Machine-learning estimates for known or invented materials (not calculations):

When glassy Au₈₄B₁₂Ti₄ is calculated with ML-DFT (r2SCAN) (remark: a learned potential made the glass), the density is 13.9 g/cm³.
We ran ML-DFT (r2SCAN) on Sc₃AlFe₆Ag₃Bi₂ [P4̄m2] and found that its plasma frequency is 2.8 eV.
We ran ML-r2SCAN on a learned potential's paths on Oᵢ migration in ordered Cd₀.₁₂₅Zn₁.₈₇₅SiO₅ [P1] (ion charge: 1, path: the easiest) and found that its migration barrier is 1.2 eV.
When PrCu₂Sn₂ [I4/mmm] is calculated with ML-r2SCAN+rVV10, the bulk modulus is 89 GPa.
We ran ML-DFT (r2SCAN) on Si₂SnN [R3m] and found that its plasma frequency is 5.1 eV.
When P31c Si3N4(10-10) on Pnnm FeP2(101) is calculated with ML-r2SCAN+rVV10 with HSE06 band edges, the valence offset (film less substrate) is -1.1 eV.
We ran ML-r2SCAN+rVV10 with HSE06 band edges on a hexagonal molybdenum mononitride (101̄0) contact to monoclinic yttrium orthosilicate (201̄) (remark: this method failed a lab check) and found that its electron barrier is 2.2 eV.
When Ti₃Pd₄Zn₄ [P4₂/m] is calculated with ML-DFT (r2SCAN), the formation energy is -0.5 eV/atom.
We ran ML-HSE06 with spin–orbit coupling on the junction between germanium and Si₁₋ₓGeₓ (x = 0.4375) grown on GaAs(001) (remark: this method failed a lab check) and found that its hole barrier from the first layer into the second is 0.4 eV.
When ordered Sc₂RhIn₀.₅Ga₀.₅ [R3̄m] is calculated with ML-DFT (r2SCAN), the plasma frequency is 4.0 eV.
When Si₀.₈₃Y₀.₁₇O₁.₆₆₈N₀.₁₆₅ glass is calculated with an ML model of a learned potential, the density is 2.8 g/cm³.
We ran ML-r2SCAN+rVV10 on ordered Al₀.₄In₀.₆BrF₂ [P1̄] and found that its electron effective mass is 0.5 m_e.
When SrRh₂GeZr [I4mm] is calculated with ML-hybrid DFT (HSE06), the estimated band gap is 0.0 eV.
When Ca2YOsO6 [P21/c] is calculated with ML-DFT (r2SCAN), the hole mass is 3.2 m_e.
We ran ML-r2SCAN+rVV10 with HSE06 band edges on cubic lanthanum hafnate (110) on monoclinic LSO(201̄), coincidence cell 2 and found that its valence offset (film less substrate) is 0.3 eV.
We ran ML-r2SCAN+rVV10 on I4/mmm In(110) on Cmcm ZrSi2(010) (remark: this method failed a lab check) and found that its work of separation is 2.0 J/m².
We ran ML-r2SCAN+rVV10 on Ca₁₁Sn₂B₂Te₁₆ [P2₁/c] and found that its hole mass is 1.3 m_e.
We ran ML-DFT (r2SCAN) on BaNb₂O₆ [P4/m] and found that its electron effective mass is 0.9 m_e.
When Si₀.₈₂Y₀.₁₂P₀.₀₆O₀.₇₈₈N₀.₇₈₈ glass is calculated with ML-r2SCAN+rVV10 (remark: a learned potential made the glass), the Young's modulus is 148 GPa.
We ran ML-DFT (r2SCAN) on the Nb_Pt–Pt_Nb double antisite in Nb₄RuPt₃ [I4/mmm] (charge: 0) and found that its energy to exchange two nearby atoms is 1.0 eV.
When the hafnium(0001)/single-layer gallium(II) sulfide junction is calculated with ML-r2SCAN+rVV10, the unrelaxed work of separation is 5.5 J/m².
When Ca₃Zr₂AcGa₆ [I222] is calculated with ML-DFT (r2SCAN), the formation energy is -0.5 eV/atom.
We ran an ML model of a learned potential on amorphous Al83Si17 oxide and found that its density is 2.8 g/cm³.
We ran ML-r2SCAN+rVV10 on the antimony(0001)/single-layer lead iodide junction and found that its unrelaxed work of separation is 0.2 J/m².
We ran ML-r2SCAN+rVV10 on I4/mmm La2BiO2(101) on P63/mmc SrCuAs(10-10) (remark: this method failed a lab check) and found that its work of separation is 1.0 J/m².
We ran ML-r2SCAN+rVV10 on a tetragonal dimolybdenum boride (101)/hexagonal Ta₂GaC(0001) stack (remark: this method failed a lab check) and found that its work of separation is 5.4 J/m².
We ran ML-DFT (r2SCAN) on Ba₂₄ZrSb₇O₄₈ [P1] and found that its shear modulus is 38 GPa.
We ran ML-DFT (r2SCAN) on HfSi₆In₆ [Immm] and found that its estimated band gap is 0.0 eV.
When PuU₂Ti₂In₄O₁₈ [C2/c] (at a temperature of 300 K) is calculated with ML-r2SCAN+rVV10, the isotopically pure lattice thermal conductivity is 3 W/(m K).
When LiCuSnSbAs [P6̄m2] is calculated with ML-DFT (r2SCAN), the plasma frequency is 3.2 eV.
We ran ML-DFT (r2SCAN) on CsBa₃Ir₆Ge₁₉ [R3] and found that its estimated band gap is 0.0 eV.
When the junction between β-(AlₓGa₁₋ₓ)₂O₃ (x = 0.75) and β-Ga₂O₃ grown on β-In₀.₂₅Ga₁.₇₅O₃(010) is calculated with an ML model of a dielectric-dependent hybrid with spin–orbit coupling (remark: this method failed a lab check), the electron barrier from the first layer into the second is -1.4 eV.